Machine-learning estimates, not calculations

Calculations on the first-neighbour pair formed by Mo at a site normally held by Al and Y at a site normally held by Al in wurtzite AlN with surrogate HSE06 (remark: shallow levels aren't counted) yield a +2/+1 level below the conduction band minimum of 3.67 eV.
With ML-HSE06, we obtain for a complex of selenium on the phosphorus site and an extra, interstitial hydrogen atom in zinc-blende GaP a binding energy of the complex formed via Se_P(+1) + H_i(+1) → Se_P–H_i(+2) of -0.46 eV.